Estimates from a network trained on simulations for real and hypothetical materials (not simulated directly).

With ML-r²SCAN+rVV10, we obtain for orthorhombic RbTlCu$_2$Cl$_4$ [I222, No. 23] a hole mass of 1.7 m_e. With ML-r²SCAN+rVV10, we obtain for triclinic K$_2$Ba$_3$NaNp$_3$S$_{12}$ [P$\bar{1}$, No. 2] a hole mass of 6 m_e. Calculations on SrEuVO2Br2 [I4mm] with ML-r²SCAN+U yield a hole mass of 33 m_e. With ML-r²SCAN+rVV10, we obtain for hexagonal NaY$_3$SiS$_7$ [P6$_3$, No. 173] a hole mass of 1.6 m_e. With ML-r²SCAN+rVV10, we obtain for triclinic Si$_{11}$H$_{11}$F$_5$O$_7$ [P$\bar{1}$, No. 2] a hole mass of 2.7 m_e. With ML-r²SCAN+rVV10, we obtain for trigonal H$_{32}$C$_{27}$N$_6$O$_5$ [P3m1, No. 156] a hole mass of 13 m_e. With ML-r²SCAN+rVV10, we obtain for monoclinic Rb$_2$SCl$_4$ [P2$_1$/m, No. 11] a hole mass of 7 m_e. Calculations on orthorhombic YCl$_3$ (yttrium chloride) [Pmmn, No. 59] with ML-r²SCAN+rVV10 yield a hole mass of 1.8 m_e. With ML-r²SCAN+rVV10, we obtain for orthorhombic SrAu$_2$SiSe$_4$ [C222$_1$, No. 20] a hole mass of 0.4 m_e. With ML-r2SCAN, we obtain for tetragonal Rb$_8$Co$_3$O$_8$ [I$\bar{4}$, No. 82] a hole mass of 27 m_e. Calculations on orthorhombic InNi(CO$_4$)F [Pna2$_1$, No. 33] with ML-r²SCAN+U yield a hole mass of 8 m_e. Calculations on Li5Fe7O12 [C2] with ML-r²SCAN+U yield a hole mass of 8 m_e. Calculations on monoclinic AgGdMgWO$_6$ [P2$_1$/c, No. 14] with ML-r2SCAN yield a hole mass of 6 m_e. With ML-r²SCAN+U, we obtain for monoclinic Cs$_3$Mo$_2$O$_8$ [C2/c, No. 15] a hole mass of 20 m_e. With ML-r²SCAN+U, we obtain for cubic Rb$_3$VNi$_4$O$_7$ [Pm$\bar{3}$m, No. 221] a hole mass of 6 m_e. With ML-r²SCAN+rVV10, we obtain for tetragonal YCeO$_2$I$_2$ [P4mm, No. 99] a hole mass of 40 m_e. Calculations on cubic Cs$_3$SbTe$_4$ [I$\bar{4}$3m, No. 217] with ML-r²SCAN+rVV10 yield a hole mass of 1.6 m_e. Calculations on monoclinic Ca$_{10}$La$_2$Sc$_{12}$O$_{31}$ [P2$_1$, No. 4] with ML-r2SCAN yield a hole mass of 3 m_e. With ML-r²SCAN+U, we obtain for monoclinic Cr$_4$Sb$_3$P$_3$Se$_2$O$_{24}$ [P2/m, No. 10] a hole mass of 14 m_e. Calculations on Li2RuF6 [No. 136] with ML-r2SCAN yield a hole mass of 20 m_e. Calculations on monoclinic C$_7$H$_5$N$_3$OS [P2$_1$/c, No. 14] with ML-r²SCAN+rVV10 yield a hole mass of 6 m_e. With ML-r2SCAN, we obtain for trigonal Al$_4$Tl$_{12}$TeSe$_7$O$_{32}$ [P$\bar{3}$m1, No. 164] a hole mass of 4 m_e. Calculations on orthorhombic CsTlPdCl$_4$ [Pmmm, No. 47] with ML-r²SCAN+rVV10 yield a hole mass of 2.6 m_e. Calculations on monoclinic CsLi$_2$V$_3$F$_{18}$ [C2, No. 5] with ML-r2SCAN yield a hole mass of 29 m_e. With ML-r2SCAN, we obtain for orthorhombic Nd$_2$Ge$_3$O$_8$Cl$_2$ [Pbcn, No. 60] a hole mass of 5 m_e. With ML-r²SCAN+rVV10, we obtain for monoclinic I$_3$BrCl$_{12}$O$_4$ [P2/m, No. 10] a hole mass of 4 m_e. With ML-r2SCAN, we obtain for monoclinic CuAlP$_2$S$_6$ [P2$_1$/c, No. 14] a hole mass of 2.1 m_e. With ML-r²SCAN+rVV10, we obtain for monoclinic C$_{13}$H$_9$N$_5$O$_5$Zn [C2/c, No. 15] a hole mass of 10 m_e. Calculations on monoclinic Na$_2$WMoO$_6$ [P2$_1$/c, No. 14] with ML-r²SCAN+U yield a hole mass of 2.2 m_e. With ML-r²SCAN+U, we obtain for monoclinic Ca$_4$HfMoAs$_2$O$_{12}$ [P2$_1$/m, No. 11] a hole mass of 2.2 m_e. With ML-r2SCAN, we obtain for monoclinic Sr$_3$Y$_2$Cu$_2$PtO$_{10}$ [C2/m, No. 12] a hole mass of 6 m_e. With ML-r2SCAN, we obtain for monoclinic Ca$_3$Mg$_2$Zr$_5$O$_{15}$ [Cm, No. 8] a hole mass of 4 m_e.